# Machine-learning estimates for materials that may not exist (not first-principles results)

[ML-r²SCAN+rVV10] AsF5 [P63/mmc], (10-12) surface: surface formation energy = 0.1 J/m²
[ML-r²SCAN+rVV10] hexagonal lutetium(0001)/orthorhombic zirconium digermanide (010) junction (remark: this method failed a lab check): work of separation = 3.9 J/m²
[ML-r²SCAN+rVV10] silver(001)/lanthanum oxyorthosilicate (100) (remark: this method failed a lab check): work of separation = 0.8 J/m²
[ML-r2SCAN] Ta₂WS₆ [C2/m]: ΔE_f = -1.0 eV atom⁻¹
[ML-r²SCAN+U] Ce₂NpNi₆Pd₃O₂₄ [Cmmm]: ΔE_f = -1.4 eV atom⁻¹
[ML-r²SCAN+rVV10] ZrIBr [Pnnm], (100)-oriented surface: ionization potential = 4.0 eV
[ML-r²SCAN with HSE06 band edges] NbCrN contact on gallium arsenide (110) (remark: this method failed a lab check): electron barrier height = 0.5 eV
[ML-r2SCAN] amorphous Ag45Mg26Hf24In5 oxide (remark: a learned potential made the glass): ε_s = 16
[ML-r2SCAN] nickel germanide contact on indium phosphide (110): interfacial energy = 1.0 J/m²
[an ML model of the study of adsorption in HSE06 (starting from r²SCAN's structures)] PdTe₄ [C2], (221̄)-oriented surface: E_ad of H using HSE06 = 0.3 eV
[ML-r2SCAN] Al host with Sn solute at T = 550 K: grain-boundary segregation free energy ΔG_seg = -0.7 eV
[ML-r2SCAN] BaHg₂O₂Cl₂ [P4/mbm]: CBM effective mass = 0.4 mₑ
[ML-r2SCAN] Ho₃ScO₆ [R3̄]: high-frequency dielectric constant ε_∞ (r2SCAN) = 3.8
[ML-PBEsol] Zr₉C [Cmcm], (021)-oriented surface: work function = 3.6 eV
[ML-HSE06] La₄Al₂O₉ [P2₁/c], Zr_{La} defect (remark: further charges may be stable): donor level (0/+) above E_v = 5.2 eV
[ML-r²SCAN with hybrid band edges] a-Ti₀.₈Al₀.₂O₁.₉/silicon (remark: a learned potential made the glass; this method failed a lab check): conduction-edge offset (Ti₀.₈Al₀.₂O₁.₉ relative to Si) = 0.2 eV